| Crystal | Space group | Functional | Reflectance (λ = 450 nm) [%] |
|---|---|---|---|
| Ti2IrPdAl2 | P-6m2 | ML-r2SCAN meta-GGA | 50.8 |